crystal & space group & theory & elastic stiffness constant C44 [GPa] \\
\hline
triclinic (C8H14N2)Br2 & #2 & ML-r²SCAN+rVV10 & 7.6 \\
Ca2Zr3Sc3Zn4Ir6 & P63/mmc & ML-r2SCAN & 33.1 \\
rhombohedral La6CoFeAu2 & #166 & ML-r2SCAN & 13.4 \\
rhombohedral Co3In4 & #166 & ML-r2SCAN & 49.8 \\
triclinic Rb2NaMn3F12 & #2 & ML-r²SCAN+U & 19.5 \\
Ir2NiIn & R-3 & ML-r2SCAN & 76.9 \\
orthorhombic HfNCl & #59 & ML-r²SCAN+rVV10 & 11.0 \\
monoclinic Ca4NiO5 & #12 & ML-r²SCAN+U & 79.4 \\
hexagonal Y6AlBi2 & #189 & ML-r²SCAN+rVV10 & 39.1 \\
hexagonal SrTa6Si4 & #187 & ML-r2SCAN & 99.1 \\
monoclinic MnRh2 & #8 & ML-r2SCAN & 93.6 \\
triclinic Sr5Mn2Fe2P4O20 & #2 & ML-r²SCAN+U & 44.6 \\
rhombohedral Ba7Ru4Te15Cl2 & #166 & ML-r2SCAN & 18.9 \\
triclinic Rb7NaCd4Sn4Te8S8 & #2 & ML-r²SCAN+rVV10 & 8.6 \\
orthorhombic Sr3AuAl4 & #59 & ML-r2SCAN & 15.1 \\
tetragonal AlZnGePt9 & #107 & ML-r2SCAN & 90.4 \\
monoclinic Mn2Fe2CuNiS6 & #5 & ML-r2SCAN & 24.1 \\
Ni9CuGa2 & P4/mmm & ML-r2SCAN & 133.5 \\
rhombohedral CaY2ScO6 & #146 & ML-r2SCAN & 53.0 \\
tetragonal La16Te3Ir4S9 & #123 & ML-r2SCAN & 27.6 \\
tetragonal CuMnRb2Se4 & #121 & ML-r²SCAN+rVV10 & 10.9 \\
tetragonal V5Ir4Pt & #123 & ML-r2SCAN & 149.8 \\
hexagonal ErCdB & #189 & ML-r2SCAN & 89.7 \\
monoclinic KHgPdPb2 & #5 & ML-r2SCAN & 11.9 \\